Estimates, from a fitted model

Columns: ML-estimated bandgap [eV]; ML-estimated modulus of compression [GPa]; ML-estimated high-frequency relative permittivity; ML-estimated shear modulus μ [gigapascals]
VAg2I3O10.9Te0.1: 2.5, 38.9, 4.63, 18
tetragonal Sn<sub>0.9</sub>Pt<sub>0.1</sub>O<sub>2</sub> (P4<sub>2</sub>/mnm): 3.3, 218, 4.23, 100
Ca<sub>5</sub>BeSn<sub>3</sub>As<sub>6</sub>P<sub>2</sub>: 0.9, 52, 10.6, 30
Li4.2Al0.8TeO6: 5.0, 99, 3.10, 64
Ag<sub>2</sub>SrGeSe<sub>4</sub>: 1.4, 40.6, 7.3, 15
Ti0.93Cu0.07O2: 3.0, 195, 5.8, 78
Cs2OsCl6: 1.7, 12.3, 3.34, 6.0
Na<sub>2</sub>In<sub>2</sub>SnS<sub>6</sub>: 2.6, 24.0, 4.58, 11
Er1 O3 Sn1 (Pnma, No. 62): 3.2, 127, 4.51, 50
PRh4IO8 (P21/c): 1.6, 126, 6.5, 47
Ca<sub>0.2</sub>Cu<sub>2</sub>O<sub>2</sub>Pb<sub>0.8</sub>: 2.1, 56, 7.1, 22
Na<sub>2</sub>Ga<sub>2</sub>GeSe<sub>6</sub>: 2.6, 23.6, 5.2, 12
Mg<sub>9</sub>B<sub>2</sub>C<sub>4</sub>Cl<sub>8</sub>: 3.2, 46.7, 3.67, 25
Mg<sub>3</sub>TeO<sub>6</sub> (magnesium orthotellurate): 4.6, 146, 3.05, 80
Li2Mo2O7: 3.5, 39.8, 3.53, 24
BaPr2Mn0.4Zn0.6S5: 2.1, 65, 6.3, 33
orthorhombic NdCrO<sub>2.98</sub>Te<sub>0.02</sub> (Pnma): 3.0, 191, 4.98, 100
Zr0.8928P0.0372Se2: 1.1, 36.0, 10.2, 22
Ba<sub>3</sub>Y<sub>2</sub>As<sub>4</sub>S<sub>4</sub>O<sub>12</sub>: 3.3, 49.6, 3.88, 26
cubic Zn<sub>0.971</sub>Al<sub>0.029</sub>O (Fm-3m): 3.8, 166, 4.06, 59
Zn<sub>3</sub>In<sub>2</sub>S<sub>5.82</sub>Te<sub>0.18</sub>: 2.7, 58, 5.9, 24
Cs<sub>4</sub>ZnSn<sub>2</sub>Br<sub>5</sub>Cl<sub>5</sub>: 3.1, 14.4, 3.31, 7.2
CsTaSe2O7: 4.5, 29.6, 3.50, 22
orthorhombic Ba<sub>2.85</sub>Sr<sub>0.15</sub>GeS<sub>5</sub> (Pnma): 3.0, 40.2, 4.92, 20
FeCr0.0963Se0.8667: 0.50, 47.8, 11.9, 26
Fe<sub>0.099</sub>Y<sub>0.231</sub>VSe<sub>2</sub>: 0.20, 79, 14.1, 38
P5Cu: 1.0, 66, 12.2, 43
Li0.86Zn0.14Ge1.95Ga0.05N3: 3.7, 141, 4.56, 90
BaCe<sub>2</sub>CdS<sub>5</sub>: 2.3, 60, 5.8, 29
KCuS3Ge: 2.2, 31.7, 5.00, 16
Ag<sub>2</sub>DyInO<sub>4</sub>: 2.7, 122, 4.62, 32
KLi<sub>24</sub>CaV<sub>3</sub>N<sub>14</sub>: 2.5, 72, 4.78, 51